Compound  Symmetry  Case  Functional  Remark  Result
LiSi₆N₄  P1, no. 1  one lithium and one silicon atom with their lattice sites swapped, charge: 0  ML-r2SCAN  -  energy cost of swapping two nearby atoms 1.9 eV
GaP₀.₁₈₇₅As₀.₈₁₂₅–Al₀.₈₁₂₅In₀.₁₈₇₅P heterointerface, (001) orientation, at the in-plane lattice constant of AlP₀.₆₈₇₅Sb₀.₃₁₂₅  -  -  ML-HSE06 with spin–orbit coupling  this method failed a lab check  conduction-band edge of the second layer above that of the first layer -0.2 eV